Neural-network predictions for materials that may not exist

Q: What does ML-r2SCAN give for the a-SiO2/a-HfO2 interface with Bi–Ho oxide interlayer (cation ratio 75:25) (remark: a learned potential made the glass; this method failed a lab check; the HfO2 is largely crystalline)?
A: The threshold shift is -0.638 V.

Task: estimate the ML-HSEsol result for SnCa2Sr2N4 (P-1).
Answer: predicted band gap 1.91 eV

Task: estimate the ML-r²SCAN+rVV10 result for I4/mmm TiAl3(001) on P212121 Ag2GeO3(001) (remark: this method failed a lab check).
Answer: work of separation 3.51 J/m²

Task: estimate the ML-PBEsol+U result for CaLa2CrO6 (P-3m1) (remark: without LO-TO splitting).
Answer: highest zone-center phonon frequency 685 cm-1